# Learned estimates of DFT results for possibly hypothetical materials

When the GaP0.5625As0.4375/Al0.5625Ga0.4375As0.9375Sb0.0625 heterojunction grown on GaAs(001) is calculated with ML-HSE06 + spin-orbit coupling (remark: this method failed a lab check), the valence band step from Al0.5625Ga0.4375As0.9375Sb0.0625 to GaAs0.4375P0.5625 is 0.0 eV.
When Zr4In3Co2Tc (No. 62) is calculated with ML-r2SCAN, the formation energy per atom is -0.3 eV per atom.
We ran ML-r²SCAN+rVV10 with HSE06 band edges on a Cu (001) coating on MgAl2O4 (001) and found that its Schottky barrier height for electrons is 3.1 eV.
When the (210) surface plane of VNiGe (No. 62) is calculated with ML-r2SCAN, the WF is 4.7 eV.
We ran ML-r2SCAN on amorphous Se-Hf-As-Te (24 at.% Hf, 9 at.% As and 5 at.% Te, balance Se) (remark: a learned potential made the glass) and found that its εs is 17.
When amorphous Hf32Lu4.8O47.4N15.8 is calculated with ML-r²SCAN with HSE06's shift (remark: a learned potential made the glass; this method failed a lab check), the estimated Tauc optical gap is 3.8 eV.
When the (101) surface plane of CdCO3 (No. 62) is calculated with ML-r2SCAN, the surface energy σ is 0.5 J m⁻².
When RhRuGe2 (P21/m) is calculated with ML-r2SCAN, the formation energy per atom is -0.4 eV per atom.
We ran ML-r2SCAN on CoTe2In (No. 38) and found that its formation energy per atom is -0.2 eV per atom.
We ran ML-r²SCAN with HSE06's shift on amorphous Si33.5B4.1O40.5N21.8 (remark: a learned potential made the glass; this method failed a lab check) and found that its estimated Tauc optical gap is 5.4 eV.
When the Ir (111)/single-layer MoSSe (Se side down) contact is calculated with ML-r²SCAN+rVV10 with HSE06 band edges (remark: this method failed a lab check), the Schottky barrier height for electrons is 1.0 eV.
We ran ML-HSE06 + spin-orbit coupling on CdSe0.5Te0.5/Cd0.5625Mg0.4375Te on CdTe(001) (remark: this method failed a lab check) and found that its conduction band step from CdSe0.5Te0.5 to Cd0.5625Mg0.4375Te is 0.8 eV.
We ran ML-r2SCAN on the (105) surface plane of YCo2P2 (No. 139) and found that its WF is 3.5 eV.
We ran ML-r²SCAN with HSE06 band edges on a N atom occupying a Se lattice site in IrSbSe (No. 198) (remark: further charges may be stable) and found that its ε(−1/0) − Ev is 0.7 eV.
We ran ML-HSE06 on Li2MnBr4 (No. 65) and found that its high-frequency dielectric constant is 3.4.
When amorphous B16.2Bi12.6Al11.8O56.4N3 is calculated with ML-r²SCAN+rVV10 (remark: a learned potential made the glass), the density is 5.1 g/cm3.